Estimated by a model fitted to DFT

* P6̄2m Pt₂Ge(101̄1) grown on Fm3̄m rubidium bromide (100): ML-estimated r2SCAN+rVV10 (remark: this method failed a lab check: work of separation) work of separation per unit area 0.43 J m-2
* Im3̄m lithium(100) grown on P3̄m1 zirconium ditelluride (0001): ML-estimated r2SCAN+rVV10 work of separation per unit area 1.52 J m-2
* C2/m Nb₆C₅(111̄) grown on P4/mmm iron platinum (101): ML-estimated r2SCAN+rVV10 work of separation per unit area 3.19 J m-2
* Pnma FeB(110) on F-43m ScNiSb(100): ML-estimated r2SCAN+rVV10 (remark: this method failed a lab check: work of separation) work of separation per unit area 2.5 J m-2
* Fm-3m ZrO2(111) on Pm-3m BaZrO3(100): ML-estimated r2SCAN+rVV10 work of separation per unit area 1.61 J m-2
* hafnium(0001)/tungsten monoboride (112) (α-MoB structure): ML-estimated r2SCAN+rVV10 (remark: this method has passed no lab check, and failed one on pairs that react) interface separation energy 4.76 J m-2
* P3̄m1 MgO₂H₂(0001) grown on P6₃22 barium aluminate (0001): ML-estimated r2SCAN+rVV10 work of separation per unit area 1.27 J m-2
* P6̄2m Pd₂Ge(112̄1) grown on Cmcm zirconium monosilicide (001): ML-estimated r2SCAN+rVV10 work of separation per unit area 3 J m-2